To the reader: each result here is what a machine-learned model estimates the named functional would give, not a calculation or measurement. Some random noise has been added.

This section concerns Ag(111) on W2C(101) (ζ-Fe2N structure) with an amount of O equivalent to 2/3 ML trapped beneath the film (remark: this method has passed no lab check, and failed one on pairs that react), whose work of separation (relaxed separated slabs minus the joined interface, per unit area, with the impurity on its preferred side) in estimated r2SCAN+rVV10 is 1.0 J/m².
For Hf-ended orthorhombic perovskite-type SrHfO3(101) covered first with 6.8e14 atoms/cm² of O and then with Ni(111) (remark: this method failed a lab check: a work of adhesion's change between two substrates), the impurity-modified work of separation expected from estimated r2SCAN+rVV10 is 0.83 J/m².
When the Al(111)/rutile-type SnO2(110) stack with 11.6 atoms of N per square nanometre between the layers (remark: this method failed a lab check: a work of adhesion's change between two substrates) is treated with estimated r2SCAN+rVV10, the impurity-modified work of separation is about 2.6 J/m².
Estimated r2SCAN separation energy per unit area (after relaxation, impurity kept on the side that minimizes the energy) for NiAl(110) in contact with TaN(11-20) (ε-TaN structure) across an interface containing 2.9 Al atoms per square nanometre (remark: not checked against measurements): 1.04 J/m².
The value we adopt for the estimated r2SCAN+rVV10 relaxed adhesion energy (work per area to split the interface, minimized over which surface keeps the impurity) of Ir(001) deposited over 2.3e14 Cr atoms per square centimetre on ZrO2(-111) (baddeleyite structure) (remark: this method failed a lab check: a work of adhesion's change between two substrates) is 1.92 J/m2.
Evaluating the work of separation (relaxed, with the impurity staying on whichever surface gives the lower energy) for Pt(001)/rutile-type RuO2(110) with N at an areal density of 4.1 nm^-2 between film and substrate (remark: this method has passed no lab check, and failed one on pairs that react) with estimated r2SCAN+rVV10 gives about 2.1 J/m².
